Estimates, from a fitted model

Columns: ML-estimated bulk modulus [GPa]; ML-estimated mean atomic volume [Å³]
Y2Sn5Ru3 = 110 20.6
DyCo3Cl4O15 = 41 13.81
MnFeRu = 170 12.90
Co3FeO6 = 210 9.53
MgB12 = 200 7.66
Xe0.8Re0.2 = 10 43.6
Er0.52Nb0.48Cu2 = 120 15.34
K6PrSb3 = 19 38.9
BaRu4O9 = 150 11.94
CrO2Br2 = 17 21.3
NdNi4P3 = 150 13.69
LiZn4(BO3)3 [P2/c] = 77 10.93
DySeF [P4/nmm] = 90 18.69
GeB2.4Te0.6 = 90 14.01
Sr0.06Ba0.94CS3 [Pnma] = 26 24.4
Zn7P6I2O27 = 59 13.34
MnNb2Pb3O9 = 110 13.66
Os2P3 = 230 14.51
MnZnCu2 = 100 13.16
ZrSe = 120 19.92
Y2Sn2Ir3O13 = 180 12.00
LaGa2Pt2C = 160 16.84
Hf0.3Zr0.7S2 = 38 22.5
Te4Rh3 = 80 21.6
EuPd1.2Co1.8Si0.32 = 100 16.75
Ni3Rh2O6 [Pnnm] = 190 10.06
Rb6MgGa2GeP6 = 27 29.2
TbAg2.2Si0.51Ge1.49 = 90 19.00
CeGeO4 = 170 12.67
Co3Sb = 130 13.34
SBr4 = 9 32.7
CaIn2Si2O8 = 120 12.35